Estimated by a model fitted to DFT

Q: What does ML-DFT-HSE06 give for C on O's site next to Si on Al's site in θ-Al2O3 (space group C2/m) (remark: shallow levels aren't counted)?
A: The E_CBM - E(0/+) is 3.77 eV.

Q: What does ML-estimated DFT-HSE06 give for Be on Zn's site next to C on Te's site in ZnTe (space group F-43m) (remark: shallow levels aren't counted)?
A: The E_CBM - E(2-/0) is 1.84 eV.

Task: estimate the surrogate DFT-HSE06 result for the nitrogen interstitial complexed with the nickel interstitial (Nᵢ–Niᵢ) in rutile GeO₂ (space group P4₂/mnm) (remark: shallow levels aren't counted).
Answer: E_CBM - E(-/0) 0.18 eV

Task: estimate the estimated DFT-HSE06 result for Ca on Sn's site next to Cl on O's site in rutile SnO2 (space group P42/mnm) (remark: shallow levels aren't counted).
Answer: E_CBM - E(0/+) 2.15 eV